Crystal  Symmetry  System  Theory  Remark  Result
Al(111) on SrHfO3(001) (orthorhombic perovskite structure)  -  -  ML-r²SCAN+rVV10  this method failed a lab check  work of separation 1.28 J/m²
rhombohedral SrPb2SnTe4  R-3m  -  ML-DFT-r2SCAN  -  bulk modulus 39.4 GPa
monoclinic Zn2Si2As3P  C2  -  ML-DFT-r2SCAN  -  static dielectric constant 12.2
amorphous As23Sb10Ge6Te53Se8  -  -  ML-r²SCAN+D3  a learned potential made the glass  formation energy 0.07 eV/atom
amorphous As20Ge5Te41Se34  -  -  ML-DFT-HSE06  a learned potential made the glass  estimated gap without tail states 1.61 eV
rhombohedral In3AlS6  R3  -  ML-DFT-r2SCAN  -  formation energy -0.86 eV per atom
trigonal GaGeH3CO3  P-31c  -  ML-r²SCAN, quasi-harmonic to first order  -  mean linear thermal expansion at 300 K by r2SCAN 12.2 10⁻⁶/K
a-SiO2/a-HfO2 interface with Ca–Tc oxide interlayer (cation ratio 75:25)  -  -  ML-DFT-r2SCAN  a learned potential made the glass; this method failed a lab check; the HfO2 is largely crystalline  threshold shift -0.674 V
Au3Zn on a Ge(001) substrate  -  -  ML-DFT-r2SCAN  -  interface energy 0.57 J/m²
Tl2SiF6  P-3m1  (10-11) surface, from the bulk band edges  ML-r²SCAN+rVV10  -  ionization potential 7.78 eV
amorphous P0.54Si0.3Mg0.09W0.07O0.9N0.9  -  -  ML-r²SCAN with HSE06's shift  a learned potential made the glass; this method failed a lab check  estimated Tauc gap 4.29 eV
H10Au3C6Cl7  Pccm  -  ML-r²SCAN+rVV10  -  estimated band gap 2.38 eV
Nb(100) (Im-3m)/BaAu2P4(001) (Fddd)  -  -  ML-r²SCAN+rVV10  this method failed a lab check  work of separation 3.79 J/m²
monoclinic Y2CdHgP7  C2/c  -  ML-DFT-r2SCAN  -  hole mass 0.84 m_e
trigonal Na14Cd2O9  P-3  substitutional N impurity at the O site, in the growth limit that most favours this defect  ML-r²SCAN with HSE06 band edges  further charges may be stable  formation energy with Fermi level in mid gap 3.19 eV
Ge3Te2S  P3m1  -  ML-r²SCAN+rVV10  without LO-TO splitting  highest zone-center phonon frequency 234 cm⁻¹
GaCu3Te2S3  C2/m  -  ML-DFT-r2SCAN  -  resistivity at 300 K 74 μΩ cm
rhombohedral BiSbTe3  R3m  H in an interstitial position  an ML model of the study of a defect (r²SCAN+rVV10, against HSE06's band edges)  further charges may be stable  defect's formation energy in mid-gap, under the growth that favours it 1.59 eV
rhombohedral Ba3SrO4  R3c  -  ML-DFT-r2SCAN  without LO-TO splitting  highest zone-center phonon frequency 386 cm⁻¹
monoclinic CaGeOF2  C2/m  -  ML-r²SCAN and r²SCAN+rVV10  -  static dielectric constant 8.1
In0.6875Al0.25Ga0.0625P/Ga0.0625In0.9375P heterostructure on a (001) In0.5Ga0.5As substrate  -  -  ML-HSE06 with spin–orbit coupling  this method failed a lab check  electron barrier from the first layer into the second -0.34 eV
Y2InSnGe2  P-43n  (110) surface  ML-DFT-r2SCAN  -  surface energy 0.82 J/m²
trigonal Cu3Sc2GaO6  P3  -  ML-DFT-r2SCAN  -  bulk modulus 151 GPa
Sn4Ge2Te6Se3S3  Cm  (100) surface  ML-r²SCAN+rVV10  -  surface energy 0.22 J/m²
amorphous Si18Bi15Sb7Se60  -  -  ML-DFT-r2SCAN  a learned potential made the glass  static dielectric constant 12.8
KAs(001) (P212121) grown on SrO(100) (Fm-3m), fit 2  -  -  ML-r²SCAN+rVV10 with HSE06 band edges  -  valence offset (film less substrate) 2.44 eV
amorphous Si0.66Mg0.34O0.664N0.664  -  -  ML-r²SCAN+rVV10  a learned potential made the glass  formation energy -2.00 eV/atom
AlAs/Ge0.875Si0.125 heterostructure on a (001) GaP substrate  -  -  ML-HSE06 with spin–orbit coupling  this method failed a lab check  hole barrier from the first layer into the second -1.18 eV
Ta-ended Ta2AlC(0001) (211 MAX type)–In(101) interface  -  -  ML-r²SCAN+rVV10  this method failed a lab check  work of separation 3.16 J/m²
stack of two CuSiTe3 monolayers  -  -  ML-r²SCAN+rVV10  this method failed a lab check  work of separation 0.310 J/m²
rhombohedral Y6Te3Se2  R-3m  -  ML-DFT-PBEsol  -  formation energy -1.43 eV per atom
monoclinic Ba5LaSe6  C2/m  -  ML-r²SCAN+rVV10  -  formation energy -2.36 eV per atom